{"formula": "In2Cd3ZnTe5Se2", "sg": "Pc, no. 7", "xc": "ML-r2SCAN+rVV10", "remark": "without LO-TO splitting", "top optical phonon [cm-1]": 205}